Estimates from a network trained on simulations for real and hypothetical materials.

CuGaGe2P4 (space group Pc), interstitial Ga by ML-HSE06 (remark: further charges may be stable) => (+/0) CTL above the VBM 1.36 eV
Ge6SiO8 (space group P63mc, #186), O self-interstitial by ML-HSE06 (remark: further charges may be stable) => (+/0) CTL above the VBM 0.51 eV
BaTiO3 (space group R3m, #160), La at the Ba position by ML-HSE06 (remark: further charges may be stable) => (+/0) CTL above the VBM 3.59 eV
In(SO3)(OH) (space group P-1, #2), missing O atom by ML-HSE06 (remark: further charges may be stable) => (+/0) CTL above the VBM 2.19 eV
Na5Ac2La3Hf10Se12O18 (space group Pmn21, #31), O self-interstitial by ML-r2SCAN with HSE06 band edges (remark: further charges may be stable) => (+/0) CTL above the VBM 0.14 eV
VO(TaO4) (space group P4/n, #85), interstitial H by ML-HSE06 (remark: further charges may be stable) => (+/0) CTL above the VBM 2.48 eV
GaTe (space group P63/mmc, #194), F at the Te position by ML-HSE06 (remark: further charges may be stable) => (+/0) CTL above the VBM 0.22 eV
Cu2MoO4 (space group P-1), Cl on O's site by ML-r2SCAN with HSE06 band edges (remark: further charges may be stable) => (+/0) CTL above the VBM 1.00 eV